Output of a DFT surrogate for materials that may not exist (not simulated directly).

Rb₅InMo₄O₁₆ (No. 15) / ML-r2SCAN / electron effective mass: 10.0 m₀
Rb₃Cu₉As₁₀Ru₂Cl₆ (No. 166) / ML-r²SCAN+rVV10 / electron effective mass: 0.62 m₀
MgCd5Ga4Se12 (P-1) / ML-r²SCAN+rVV10 / electron effective mass: 0.160 m₀
Li2TcCl6 (R-3) / ML-r²SCAN+rVV10 / electron effective mass: 6.2 m₀
BaY2(TeO3)4 (P-1) / ML-r2SCAN / electron effective mass: 2.16 m₀
potassium dodecahydro-closo-dodecaborate (No. 202) / ML-r2SCAN / electron effective mass: 0.59 m₀
Tl2CaTe2 (R-3m) / ML-r²SCAN+rVV10 / electron effective mass: 0.49 m₀
NaEr2Cu3S5 (P-1) / ML-r2SCAN / electron effective mass: 0.67 m₀
AuIrSe2 (R-3m) / ML-r²SCAN+rVV10 / electron effective mass: 0.29 m₀
Ge₃O₃N₂ (No. 8) / ML-r2SCAN / electron effective mass: 0.32 m₀
RbC₂S₇O₆ (No. 160) / ML-r2SCAN / electron effective mass: 13.7 m₀
NaC₂O₂ (No. 14) / ML-r²SCAN+rVV10 / electron effective mass: 3.8 m₀